Approximate values: calculated results with some random noise added.

Q: What is the approximate r2SCAN meta-GGA trap level E_t − E_v (0/+) for Ca vacancy in CaF2 (Fm-3m) (remark: the host may rearrange around v_Ca(+1); a lower state of v_Ca(+1) may be missing; the host may rearrange around v_Ca(0))? A: about 0.6 eV.
If you need the trap level E_t − E_v (0/+) for the vacancy–F complex (V_Si–F_O) in O4 Si1 Zr1 (I4₁/amd) (remark: F_O–v_Si(+1) can rearrange into a lower defect; the host may rearrange around F_O–v_Si(+1); F_O–v_Si can rearrange into a lower defect), approximate HSE06 hybrid DFT gives about 1.56 eV.
In approximate r2SCAN meta-GGA, the trap level E_t − E_v (+/2+) associated with C on O's site next to Ca on Zr's site in monoclinic ZrO2 (P21/c) (remark: the host may rearrange around C_O–Ca_Zr(+2); the host may rearrange around C_O–Ca_Zr(+1)) is 2.3 eV.
When the Ta–Ga complex (Ta_Zr–Ga_Zr) in baddeleyite (ZrO₂) is treated with approximate HSE06 hybrid DFT, the trap level E_t − E_v (0/+) is 0.29 eV.
For a system consisting of the H–vacancy complex (Hᵢ–V_Zr) in ordered Hf₀.₅Zr₀.₅O₂ (Pc, an ordered alloy) (remark: v_Zr–H_i(-5) may not be converged), the approximate r2SCAN meta-GGA trap level E_t − E_v (5-/3-) is about 4.10 eV.
In this work, the trap level E_t − E_v (-/0) for N on O's site next to a vacancy of O in MgO (Fm-3m) at the approximate HSE06 hybrid DFT level is about 4.2 eV.
Modelling the Mo–C complex (Mo_In–C_O) in cubic In₂O₃ (remark: C_O–Mo_In(+6) has rearranged away from the named sites; C_O–Mo_In(+6) may not be converged; the host may rearrange around C_O–Mo_In(+6); a level of C_O–Mo_In may be missing) with approximate r2SCAN meta-GGA, one finds that the trap level E_t − E_v (3+/6+) is 0.34 eV.
The approximate PBE0 functional places the trap level E_t − E_v (2+/6+) for the H–N complex (Hᵢ–N_O) in zircon-type HfSiO₄ (remark: N_O–H_i(+6) may not be converged; the host may rearrange around N_O–H_i(+6)) at about 0.55 eV.
The short answer is that the approximate r2SCAN meta-GGA trap level E_t − E_v (0/+) for the Si–Mg complex (Si_Sc–Mg_Sc) in C-type Sc₂O₃ is about 0.17 eV.
Question: For the O–Hf complex (Oᵢ–Hf_La) in A-La₂O₃, what is the trap level E_t − E_v (+/2+) in approximate PBE0? Answer: about 0.81 eV.
